Surrogate-model predictions

monoclinic HfO2, complex of Mo in place of one Hf atom and substitutional S on the O sublattice by surrogate HSE06 (remark: shallow levels aren't counted) -> ε(+6/+4) referenced to the valence band edge 1.09 eV
4H-SiC, arsenic at a carbon site paired with a silicon atom occupying a carbon site by surrogate HSE06 -> binding energy when E_F lies at the conduction band's bottom -0.07 eV